Surrogate-model predictions

At the ML-predicted r2SCAN+rVV10 level, the KCl (100)/TaRuSb (110) interface shows a work of separation of 0.52 J/m².

According to ML-predicted r2SCAN+rVV10, the Pm (0001)/hexagonal BN (0001) interface (remark: this method failed a lab check: work of separation) has a work of separation of 0.38 J/m².

At the ML-predicted r2SCAN+rVV10 level, the Hf (0001)/RuO₂ (110) interface shows a work of separation of 5.88 J/m².

At the ML-predicted r2SCAN+rVV10 level, the Rh (110)/RuB₂ (001) interface shows a work of separation of 4.74 J/m².

At the ML-predicted r2SCAN+rVV10 level, the PtTe (0001)/K (110) interface shows a work of separation of 0.96 J/m².

According to ML-predicted r2SCAN+rVV10, Pnma Pt3Ge2(100) on Pm-3n Mo3Ge(110) has a work of separation of 4.15 J/m².

According to ML-predicted r2SCAN+rVV10, the YZn (100)/ScGe (001) interface has a work of separation of 2.21 J/m².

According to ML-predicted r2SCAN+rVV10, the HfGeO₄ (001)/TiAl (101) interface (remark: this method failed a lab check: a work of adhesion's change between two substrates) has a work of separation of 2.82 J/m².